Surrogate-model predictions

estimated hybrid DFT (HSE06) gives Ba on Hf's site next to interstitial Hf in monoclinic HfO2 [P21/c] (remark: shallow levels aren't counted) a transition level above valence band (+1/0) of 4.21 eV.